Properties predicted by machine learning for known or invented materials:

When BaNi2Sb2 (#12) is calculated with ML-r²SCAN, the T_lum (film thickness 10 nm) is 46.8 %.
When Ba2ScV2O8(OH) (#11) is calculated with ML-HSE, the electronic contribution to the polarizability is 23.6 Å³ per formula unit.
We ran ML-r²SCAN on RhY4Zn5 (#123) and found that its reflectance at 633 nm is 51.4 %.
When Ca2HfPt7Zn3 (#119) is calculated with ML-r²SCAN, the ρ_calc is 13.5 g/cm3.